Surrogate-model predictions

Ni₃C(101̄4) [R3̄c] on Ca₃SiO(100) [Pnma] / surrogate r2SCAN+rVV10 (remark: this method failed a lab check: work of separation) / work of separation: 2.5 J/m²
Sc(0001) in contact with polar orthorhombic hafnia-structured ZrO₂(100) / surrogate r2SCAN+rVV10 (remark: this method failed a lab check: a work of adhesion's change between two substrates) / work of separation: 2.65 J/m²
Ni₃Si(111) [Pm3̄m] on Bi₂Te₃(0001) [R3̄m] / surrogate r2SCAN+rVV10 (remark: this method failed a lab check: work of separation) / work of separation: 1.29 J/m²
PtTe(0001) [R3̄m] on TaRu(110) [P4/mmm] / surrogate r2SCAN+rVV10 / work of separation: 2.31 J/m²
NdSb(100) [Fm3̄m] on W(110) [Im3̄m] / surrogate r2SCAN+rVV10 / work of separation: 2.49 J/m²
I-42d ZnSnSb2(110) on P-4m2 InGaSb2(100) [zincblende (110)] / surrogate r2SCAN+rVV10 / work of separation: 1.29 J/m²
CaMg₂N₂(101̄1) [P3̄m1] on InTaO₄(010) [P2/c] / surrogate r2SCAN+rVV10 / work of separation: 1.46 J/m²
Bi₄Se₃(0001) [R3̄m] on Rb₂HgO₂(101) [I4/mmm] / surrogate r2SCAN+rVV10 (remark: this method failed a lab check: work of separation) / work of separation: 0.22 J/m²
ErMg(110) [Pm3̄m] on Ni₂In₃(0001) [P3̄m1] / surrogate r2SCAN+rVV10 / work of separation: 2.45 J/m²
IrSi(101) [Pnma] on Cd(101̄0) [P6₃/mmc] / surrogate r2SCAN+rVV10 / work of separation: 1.84 J/m²
P6/mmm NbB2(0001) on I-42d AgInSe2(103) / surrogate r2SCAN+rVV10 (remark: this method failed a lab check: work of separation) / work of separation: 3.02 J/m²
W(100) [Im3̄m] on FePt(001) [P4/mmm] / surrogate r2SCAN+rVV10 / work of separation: 5.57 J/m²
Pd(111) on SrO(110) (rock salt structure) / surrogate r2SCAN+rVV10 (remark: this method failed a lab check: a work of adhesion's change between two substrates) / work of separation: 1.57 J/m²
Ru(101̄0) [P6₃/mmc] on Rh(100) [Fm3̄m] / surrogate r2SCAN+rVV10 / work of separation: 5.6 J/m²
NbP(001) [I4₁md] on Sr₂ZnN₂(001) [I4/mmm] / surrogate r2SCAN+rVV10 (remark: this method failed a lab check: work of separation) / work of separation: 2.06 J/m²
CuAu₃(110) [Pm3̄m] on AgCuS(010) [Cmcm] / surrogate r2SCAN+rVV10 (remark: this method failed a lab check: work of separation) / work of separation: 1.75 J/m²
IrO₂(100) [P4₂/mnm] on BP(110) [F4̄3m] / surrogate r2SCAN+rVV10 (remark: this method failed a lab check: work of separation) / work of separation: 5.66 J/m²
V₅Si₃(101) [I4/mcm] on MgTa₂O₆(101) [P4₂/mnm] / surrogate r2SCAN+rVV10 (remark: this method failed a lab check: work of separation) / work of separation: 2 J/m²
Rb₂Se₃(010) [Cmc2₁] on CaO(100) [Fm3̄m] / surrogate r2SCAN+rVV10 / work of separation: 0.41 J/m²
LuIr₂(111) [Fd3̄m] on MgB₄(101) [Pnma] / surrogate r2SCAN+rVV10 (remark: this method failed a lab check: work of separation) / work of separation: 3.1 J/m²
Fm-3m PaN(111) on Pm-3m TmAu(110) / surrogate r2SCAN+rVV10 / work of separation: 2.71 J/m²
P63/mmc Hf(0001) on Fd-3m LaRh2(100) / surrogate r2SCAN+rVV10 / work of separation: 4.12 J/m²
I4/mcm Ni2B(110) on Immm V3B4(112) / surrogate r2SCAN+rVV10 / work of separation: 5.03 J/m²
LaCd(110) [Pm3̄m] on Ir₂P(110) [Fm3̄m] / surrogate r2SCAN+rVV10 / work of separation: 3.73 J/m²
Fm-3m ZrN(100) on C2/m NbAs2(20-1) / surrogate r2SCAN+rVV10 / work of separation: 2.1 J/m²
Rh(110) [Fm3̄m] on NbTe₄(100) [P4/mcc] / surrogate r2SCAN+rVV10 / work of separation: 2.41 J/m²
K(110) in contact with Al-terminated LiAlO₂(101) / surrogate r2SCAN+rVV10 (remark: this method failed a lab check: a work of adhesion's change between two substrates) / work of separation: 0.9 J/m²
HfB₂(0001) [P6/mmm] on BeTe(111)A [F4̄3m] / surrogate r2SCAN+rVV10 (remark: this method failed a lab check: work of separation) / work of separation: 2.55 J/m²
Fd-3m ZrW2(110) on Pnma GdGaO3(001) / surrogate r2SCAN+rVV10 (remark: this method failed a lab check: work of separation) / work of separation: 3.18 J/m²
Ir(111) [Fm3̄m] on Nb₃Ge(111) [Pm3̄n] / surrogate r2SCAN+rVV10 / work of separation: 4.72 J/m²
FeAl₆(001) [Cmcm] on Cu₃PSe₄(010) [Pmn2₁] / surrogate r2SCAN+rVV10 (remark: this method failed a lab check: work of separation) / work of separation: 1.79 J/m²
CaS(100) [Fm3̄m] on LaOCl(001) [P4/nmm] / surrogate r2SCAN+rVV10 / work of separation: 0.75 J/m²